Machine-learning estimates, not calculations

* Fe₃Al₂Si₄ (010) [Cmcm] with a ScGe₂ (010) [Cmcm] overlayer: ML-estimated r²SCAN+rVV10 work of separation 2.98 J/m²
* TaO₂ (110) [P4₂/mnm] with an Au (100) [Fm3̄m] overlayer: ML-estimated r²SCAN+rVV10 work of separation 1.4 J/m²
* Ca(111) on Ti-ended Ti2AlN(0001) (211 MAX structure): ML-estimated r²SCAN+rVV10 (remark: this method has passed no lab check, and failed one on pairs that react) work of separation 2.41 J/m²
* PtGe₂ (101) [Pnnm] with an YRh₂ (111) [Fd3̄m] overlayer: ML-estimated r²SCAN+rVV10 work of separation 3.28 J/m²
* Si₂N₂O (100) [Cmc2₁] with a GdScO₃ (110) [Pnma] overlayer: ML-estimated r²SCAN+rVV10 work of separation 2.86 J/m²
* Fm-3m TbAs(100) on P42/nmc ZrO2(001): ML-estimated r²SCAN+rVV10 (remark: this method failed a lab check: work of separation) work of separation 0.84 J/m²
* TmIn₃ (100) [Pm3̄m] with a HoRh (110) [Pm3̄m] overlayer: ML-estimated r²SCAN+rVV10 work of separation 2.42 J/m²
* Ag₂BaSnSe₄ (010) [I222] with a Ni₃Sn₄ (201̄) [C2/m] overlayer: ML-estimated r²SCAN+rVV10 (remark: this method failed a lab check: work of separation) work of separation 0.89 J/m²
* Ta (100) [Im3̄m] with a CoPt (101) [P4/mmm] overlayer: ML-estimated r²SCAN+rVV10 work of separation 4.75 J/m²
* TiAl(101) on NbN(110) (rock salt structure): ML-estimated r²SCAN+rVV10 (remark: this method has passed no lab check, and failed one on pairs that react) work of separation 3.58 J/m²
* Ra (110) [Im3̄m] with a TiN (100) [Fm3̄m] overlayer: ML-estimated r²SCAN+rVV10 work of separation 0.8 J/m²
* GeTe (112̄0) [R3m] with an Ir (100) [Fm3̄m] overlayer: ML-estimated r²SCAN+rVV10 (remark: this method failed a lab check: work of separation) work of separation 3.14 J/m²